Surrogate-model predictions (not simulated directly).

formula; symmetry; method; k-linear spin-splitting coefficient of the valence band [eV Å]
orthorhombic GeB₂Se₄; Cccm; ML-r2SCAN with spin–orbit coupling; 0.000